Task: estimate the ML-r2SCAN result for Cd3(PO4)2 in P-1 (remark: without LO-TO splitting).
Answer: top zone-centre optical mode 1104 cm^-1

Q: What does ML-r²SCAN+U give for CoAsO3 in P-1 (remark: without LO-TO splitting)?
A: The top zone-centre optical mode is 849 cm^-1.

Task: estimate the ML-r2SCAN result for Ca<sub>2</sub>NH in Cm, monoclinic (remark: without LO-TO splitting).
Answer: top zone-centre optical mode 796 cm^-1

Task: estimate the ML-r2SCAN result for Sr<sub>3</sub>SiAg<sub>2</sub>B<sub>4</sub>S<sub>12</sub> in P2<sub>1</sub>, monoclinic (remark: without LO-TO splitting).
Answer: top zone-centre optical mode 866 cm^-1

Q: What does ML-r²SCAN+U give for MnSiGeO5 in Pnnm (remark: without LO-TO splitting)?
A: The top zone-centre optical mode is 1058 cm^-1.

Task: estimate the ML-r2SCAN result for Ba(O<sub>2</sub>)<sub>4</sub> in I4<sub>1</sub>/a, tetragonal (remark: without LO-TO splitting).
Answer: top zone-centre optical mode 1476 cm^-1

Q: What does ML-r2SCAN give for K<sub>2</sub>SmMoO<sub>4</sub>(PO<sub>4</sub>) in Ibca, orthorhombic (remark: without LO-TO splitting)?
A: The top zone-centre optical mode is 1105 cm^-1.

Q: What does ML-r²SCAN+U give for GaTaVO6 in P42nm (remark: without LO-TO splitting)?
A: The top zone-centre optical mode is 844 cm^-1.